Machine-learning estimates, not calculations

[ML-estimated HSE06] monoclinic HfO2, Cu replacing a Hf atom paired with W replacing a Hf atom: binding energy (positive if they attract) (Fermi level at the host's own trapped hole's level) = -0.05 eV
[surrogate HSE06] ZrSiO4 (space group I41/amd), C on O's site next to Sc on Zr's site: binding energy (positive if they attract) (C_O(-1) + Sc_Zr(-1) → C_O–Sc_Zr(-2)) = -0.48 eV
[estimated HSE06] monoclinic ZrO2, nearest-neighbour pair of substitutional Sn on the Zr site and substitutional Mg on the Zr site: binding energy (positive if they attract) (between neutral defects) = 0.32 eV
[surrogate HSE06] wurtzite GaN (space group P63mc), complex of C in place of one Ga atom and an O atom at an interstitial site (remark: shallow levels aren't counted): location of ε(+3/+2) above the valence band edge = 0.11 eV
[ML-HSE06] HfZrO4 (space group Pc), Mn on Hf's site next to N on O's site, an ordered alloy (remark: shallow levels aren't counted): transition level for +1/0 relative to the VBM = 2.25 eV
[ML-predicted HSE06] wurtzite AlN, Si_N-Sn_Al pair (remark: shallow levels aren't counted): E_C − ε(+4/+2) = 4.94 eV
[ML-predicted HSE06] 4H-SiC, substitutional Mg on the Si sublattice next to Sc at a C site: binding energy (positive if they attract) (between neutral defects) = 3.04 eV
[ML-predicted r2SCAN] Si, 0 state of interstitial Ag, diamond-cubic: migration barrier = 0.27 eV